Estimated by a model fitted to DFT

Task: estimate the ML-predicted HSE06 result for the nearest-neighbour configuration of Cu on the Ga sublattice and Ag occupying one Ga site in beta-Ga2O3 in C2/m.
Answer: binding energy (positive if they attract) (Ag_Ga(0) + Cu_Ga(0) → Ag_Ga–Cu_Ga(0)) 0.64 eV

Q: What does estimated HSE06 give for a C interstitial beside substitutional Ta on the La sublattice in hexagonal La2O3?
A: The binding energy for all-neutral constituents is 3.47 eV.

Q: What does ML-estimated HSE06 give for a vacancy of O next to interstitial Cu in alpha-quartz GeO2?
A: The E_B (neutral) is 1.08 eV.

Task: estimate the ML-estimated HSE result for interstitial vanadium diffusion in yttrium oxide in No. 206 (bixbyite, triply positive).
Answer: migration barrier 1.99 eV

Q: What does ML-estimated HSE06 give for interstitial Co next to interstitial N in α-SnO in P4/nmm?
A: The neutral complex dissociation energy is 1.54 eV.

Task: estimate the ML-HSE06 result for C on O's site next to W on Hf's site in ferroelectric orthorhombic HfO2.
Answer: pair binding energy for a Fermi level at the conduction band's bottom -1.02 eV

Q: What does ML-predicted HSE06 give for the I_N-Sr_Si pair in β-Si3N4 (remark: shallow levels aren't counted)?
A: The +2/+1 thermodynamic level below the CBM is 4.86 eV.

Task: estimate the ML-HSE06 result for a Zn atom occupying a Ge site beside N in place of one Ge atom in alpha-Ge.
Answer: binding energy evaluated at the conduction band's bottom 0.6 eV

Q: What does surrogate HSE06 give for the Al_Mg-I_O pair in MgO in Fm-3m?
A: The Fermi-level-dependent binding energy at the conduction band's bottom is 1.28 eV.

Q: What does ML-HSE06 give for Ar on interstitial sites with charge +2 in zinc-blende InP?
A: The migration barrier is 1.53 eV.

Task: estimate the ML-predicted HSE06 result for C on As's site next to interstitial C in CuAu-type InGaAs2 (an ordered alloy).
Answer: binding energy (positive if they attract) (C_As(-1) + C_i(+2) → C_As–C_i(+1)) 1.99 eV

Task: estimate the surrogate HSE06 result for a nearest-neighbor pair of titanium in place of one carbon atom and substitutional chlorine on the carbon sublattice in C in Fd-3m (remark: shallow levels aren't counted).
Answer: ε(+2/+1) measured down from the conduction band edge 3.37 eV

Task: estimate the ML-estimated HSE06 result for Ge occupying one Zr site paired with an extra Cl atom between lattice sites at nearest-neighbour distance in monoclinic ZrO2.
Answer: reaction energy gain for Ge_Zr(+1) + Cl_i(+1) → Ge_Zr–Cl_i(+2) 0.66 eV

Q: What does ML-predicted HSE06 give for As on Si's site next to interstitial Fe in SiGe, ordered as zinc blende (the real alloy is random)?
A: The stabilization energy of the pair in As_Si(+1) + Fe_i(0) + e⁻ → As_Si–Fe_i(0) is 0.07 eV.

Task: estimate the surrogate HSE06 result for a complex of La on the Si site and an extra, interstitial Cr atom in zircon (ZrSiO4).
Answer: binding energy of the complex formed via La_Si(-1) + Cr_i(+1) → La_Si–Cr_i(0) 0.88 eV

Q: What does estimated HSE06 give for Si substituting for Al directly beside Nb on the Al sublattice in cubic AlAs?
A: The binding energy for E_F pinned at the valence band's top is -0.64 eV.

Task: estimate the ML-estimated HSE06 result for the Fe_Ga-N_As pair in zinc-blende GaAs.
Answer: binding energy (positive if they attract) (Fermi level at the valence band's top) 0.24 eV

Task: estimate the surrogate HSE06 result for Cd migration by the interstitial mechanism in ZnTe in F-43m (zinc-blende, charge 0).
Answer: diffusion barrier 0.74 eV

Task: estimate the estimated HSE06 result for La on Hf's site next to Mg on Si's site in HfSiO4 in I41/amd (remark: shallow levels aren't counted).
Answer: location of ε(+2/+1) above the valence band edge 0.07 eV

Q: What does estimated r2SCAN give for Ru(i) in the +2 charge state in bulk 2H-MoS2?
A: The diffusion barrier is 1.37 eV.

Task: estimate the surrogate HSE06 result for Be replacing an In atom paired with an O vacancy in bixbyite In2O3 in Ia-3.
Answer: binding energy associated with Be_In(0) + v_O(+2) → Be_In–v_O(+2) 1.12 eV

Q: What does ML-predicted HSE06 give for tungsten substituting for zirconium next to interstitial cobalt in HfZrO4 in Pc (an ordered alloy) (remark: shallow levels aren't counted)?
A: The ε(0/-1) referenced to the valence band edge is 4.55 eV.

Task: estimate the ML-estimated r2SCAN result for Ge on the C site paired with a C vacancy in rock-salt TaC.
Answer: migration barrier 4.23 eV

Q: What does surrogate HSE06 give for an extra, interstitial beryllium atom beside a Sn_Si substitution in α-quartz SiO2 (remark: shallow levels aren't counted)?
A: The 0/-1 charge-state transition energy above the VBM is 7.22 eV.